Machine-learning estimates, not calculations

Crystal  Theory  Remark  Ideal work of separation [J/m^2]
P6/mmm MgB2 (10-10) on a Fm-3m Mg2Si (110) substrate  surrogate r2SCAN+rVV10  this method failed a lab check: work of separation  2.7
Pm-3m LaCd (100) on a Fm-3m Cu (100) substrate  surrogate r2SCAN+rVV10  -  2.4
P4/mbm Nb3B2 (100) on a C2/m Ni3Sn4 (001) substrate  surrogate r2SCAN+rVV10  -  3.7
Cmcm CaAg(010) on P63mc PbI2(0001) [4H polytype]  surrogate r2SCAN+rVV10  this method failed a lab check: work of separation  0.7